Estimated by a model fitted to DFT

When a gallium–phosphorus defect pair (Gaᵢ–P_Ga) in GaN (gallium(III) nitride) is calculated with ML-predicted hybrid DFT (HSE06), the pair binding energy (isolated defects minus complex) for P_Ga⁰ + Gaᵢ⁺ + 2 e⁻ ⇌ (P_Ga-Gaᵢ)⁻ is 2.42 eV.
We ran ML-estimated hybrid DFT (HSE06) on the complex formed by an interstitial vanadium atom and substitutional sulfur in cubic diamond (carbon) and found that its pair binding energy (isolated defects minus complex) for neutral defects is 3.15 eV.
When a nitrogen–rhenium defect pair (Nᵢ–Re_Si) in zinc blende SiGe (F-43m, No. 216) (an ordered alloy) is calculated with ML-hybrid DFT (HSE06), the pair binding energy (isolated defects minus complex) for Re_Si⁺ + Nᵢ⁰ ⇌ (Re_Si-Nᵢ)⁺ is 0.94 eV.
When a chromium–titanium defect pair (Crᵢ–Ti_Hf) in HfO₂ (hafnium dioxide) (Pca2₁, No. 29) is calculated with surrogate hybrid DFT (HSE06), the pair binding energy (isolated defects minus complex) for Ti_Hf⁰ + Crᵢ⁴⁺ ⇌ (Ti_Hf-Crᵢ)⁴⁺ is 0.78 eV.
When a chromium–gallium defect pair (Crᵢ–Ga_In) in bixbyite indium sesquioxide (Ia-3, No. 206) is calculated with ML-predicted hybrid DFT (HSE06), the pair binding energy (isolated defects minus complex) for Ga_In⁰ + Crᵢ²⁺ ⇌ (Ga_In-Crᵢ)²⁺ is 0.52 eV.
We ran ML-hybrid DFT (HSE06) on a titanium-vacancy complex (VSi–TiSi) in Si (silicon) and found that its pair binding energy (isolated defects minus complex) for Ti_Si⁰ + V_Si⁰ ⇌ (Ti_Si-V_Si)⁰ is 1.21 eV.
We ran ML-predicted hybrid DFT (HSE06) on a potassium–phosphorus defect pair (Kᵢ–P_N) in AlN (aluminum nitride) and found that its pair binding energy (isolated defects minus complex) for E_F at the VBM is -0.76 eV.
When a copper–aluminum defect pair (CuSc–AlSc) in bixbyite scandium(III) oxide is calculated with ML-hybrid DFT (HSE06), the pair binding energy (isolated defects minus complex) for neutral defects is 0.47 eV.